Within ML-DFT-r2SCAN, monoclinic Y₂In₃Si₂ [C2/m] is found to have an interband imaginary permittivity ε″ at 0.75 eV of 44.7.

Within ML-r2SCAN+SOC, tetragonal Ag₂ScAlSe₄ [I4̄] is found to have a spin-splitting parameter α of the valence band of 0.3064 eV Å.

monoclinic ZrCrTe₄ [P2/m] was studied in ML-r2SCAN+rVV10, where its minimum plasma energy ħω_p equals 2.11 eV.

Within ML-DFT-r2SCAN, Ba5K5Si6 [Amm2] is found to have a sound velocity v_T (shear mode) of 1.98 km s⁻¹.